Approximate values from a learned model for possibly hypothetical materials (not simulated directly)

Calculations on a neutral S vacancy in BaMnSc2S5 (Pbam) (S-rich) with ML-r2SCAN meta-GGA yield a defect formation enthalpy ΔHf of 3.72 eV.